orthorhombic Cr3C2 (100) on BGa3As4 (010) [Cm] [wurtzite (11-20)] was studied in ML-r²SCAN+rVV10 with HSE06 band edges (remark: this method failed a lab check), where its barrier height Φ_Bn equals 0.77 eV.

La5Se2S2(0001) (R-3m, #166) was studied in ML-RPBE, where its adsorption energy of atomic carbon at the GGA-RPBE level equals 2.08 eV.

Re7Hf2O14 (P321, #150) was studied in ML-r²SCAN, where its bulk modulus B_0 equals 184 GPa.

Within ML-r²SCAN+rVV10, gallium-germanium-silicon-tellurium glass (7 at.% Ga, 12 at.% Ge, 50 at.% Si and 31 at.% Te) (remark: a learned potential made the glass) is found to have a Young's modulus of 53 GPa.